Every entry in this file is a machine-learned estimate of what the listed functional would return, not a calculated or measured result. Some random noise has been added.

Density functional theory with surrogate HSE06 puts the E_bind (neutral pair from neutral constituents, isolated defects minus complex) for a defect pair of Mg at a substitutional site and interstitial S (Mg_Ge–S_i) in Ge at about 1.23 eV.
For interstitial Li next to interstitial Ru in zinc-blende SiGe (F-43m, an ordered alloy), the E_bind (neutral pair from neutral constituents, > 0 is attractive) at the surrogate HSE06 level of theory is 0.6 eV.
Entry for an interstitial Ni atom added to a vacancy with two B on neighbouring lattice sites in elemental silicon-I: surrogate HSE06 attachment energy (one extra neutral interstitial joining a neutral cluster, positive if bound) = 3.3 eV.
With exchange and correlation described by surrogate HSE06, the binding energy (positive if they attract) (between neutral defects) for B incorporated on the Ge sublattice next to Be incorporated on the Ge sublattice in zinc-blende Si₀.₅Ge₀.₅ (F-43m, cubic, ordered mixed crystal) is 0.27 eV.
Checked the surrogate HSE06 binding energy for neutral pair from neutral constituents (> 0 is attractive) for Au on Si's site next to Ru on Ge's site in zinc-blende SiGe (F-43m, an ordered alloy) and got about 0.22 eV.
For reference, the surrogate HSE06 binding energy (positive if they attract) (between neutral defects) for a bromine-on-silicon substitution next to a nickel-on-germanium substitution in zinc blende SiGe (ordered alloy structure) is 1.87 eV.
System: the indium–chromium complex (In_Ge–Cr_Si) in zinc-blende SiGe (modeled as an ordered alloy); functional: surrogate HSE06; association energy (neutral pair from neutral constituents, positive = bound): about -0.1 eV.
